ML-DFT (r2SCAN) gives ordered BeSnAs0.5P1.5 (space group C2, no. 5) (T/K = 300) an isotopically pure lattice thermal conductivity of 31.0 W/(m K).
an ML model of the study of adsorption in HSE06 (starting from r²SCAN's structures) gives CdTiIn2O6(10-14) surface (space group R-3, no. 148) an adsorption energy of H by HSE06 of -0.48 eV.
ML-DFT (LDA) gives ScRhCd intermetallic (space group Cmcm, no. 63) a shear modulus of 41.4 GPa.
ML-r²SCAN+rVV10 predicts that C15H16N2S (space group P-1, no. 2) has an energy of formation of -0.02 eV per atom.
ML-r²SCAN on a learned potential's paths gives V_B migration in Sc15Ga4B20 (scandium gallium boride) (space group Cmmm, no. 65) (path: the easiest) a migration barrier of 1.94 eV.
ML-DFT (r2SCAN) predicts that KAlMo2O8 (space group P-1) has a static permittivity of 7.2.
ML-r²SCAN+rVV10 with HSE06 band edges predicts that a film of ZrSi2(010) (Cmcm) on Bi2O2Se(112) (I4/mmm) (remark: this method failed a lab check) has an electron barrier of -0.59 eV.
ML-r²SCAN+rVV10 with HSE06 band edges predicts that K(110)/HfO2(101) (tetragonal zirconia type) has an electron barrier of 0.82 eV.
ML-r²SCAN+rVV10 with HSE06 band edges predicts that the 1T-TaS2/single-layer GeS contact (remark: this method failed a lab check) has an electron barrier of 1.94 eV.
ML-hybrid DFT (HSE06) predicts that ordered Cd0.75Zn0.25Te(102) surface (space group I-42m, no. 121) (from the bulk band edges) has an ionization potential of 5.73 eV.
ML-r²SCAN+rVV10 with HSE06 band edges predicts that a film of TbAs(100) (Fm-3m) on CsAuCl3(001) (I4/mmm) (remark: this method failed a lab check; 4f levels left out) has an electron barrier of 0.02 eV.
ML-DFT (PBEsol) predicts that the (01-12) surface of ZrMnSb2 (space group P-3m1) has a surface energy of 1.06 J/m².